Neural-network predictions for real and hypothetical materials

According to ML-hybrid DFT (HSE06), F incorporated on the O sublattice (F_O) in La₂MgPtO₆ (space group P2₁/c, #14) (remark: further charges may be stable) has a (+1/0) charge transition level below the CBM of 1.91 eV.